Approximate values: calculated results with some random noise added.

Approximate r2SCAN | crystalline MoZrC2 on an a-ZrO2 substrate, with 2 O/nm² at the interface (remark: a learned potential made the glass) | unrelaxed work of adhesion | 4.03 J/m^2
Note that the approximate r²SCAN with hybrid band edges VBO (barrier for holes from GaN into La0.8Nb0.2O1.7) for an a-La0.8Nb0.2O1.7 gate dielectric on GaN (remark: a learned potential made the glass) is about 0.70 eV.
According to approximate r²SCAN+rVV10 with HSE06 band edges, the conduction band offset ΔEc (positive if lower in CdI2) for a SnS/CdI2 heterobilayer equals about 0.90 eV.
For the upper-bound estimate of the (1 0 0) in-plane migration energy barrier of the N–vacancy pair moving on the O sublattice in monoclinic Al2O3 (C2/m, θ-phase, q = +1), approximate r2SCAN yields 4.09 eV.
In this work, the upper bound to the energy barrier for migration in three dimensions for interstitial Li diffusion in orthorhombic YF3 (Pnma, orthorhombic, q = +1) at the approximate r2SCAN level is about 1.70 eV.
[approximate r2SCAN] The 2D migration barrier in the (0 0 1) plane for Ga migration by the interstitial mechanism in AlN (P63mc, wurtzite, charge +1) is about 0.33 eV.
For the Re–vacancy pair moving on the Ag sublattice in cubic Ag (Fm-3m, fcc) (remark: The lowest form has the vacancy as far from the guest as the definition allows, so they may repel, and be kept together only by the definition), the approximate r2SCAN Eb (solute–vacancy, positive = attractive) is about -0.04 eV.
Result for the Li–N complex (Li(Mg)–N(O)) in cubic MgO (Fm-3m), approximate HSE06 level, pairing energy (neutral pair from neutral constituents, positive if bound): 1.56 eV.
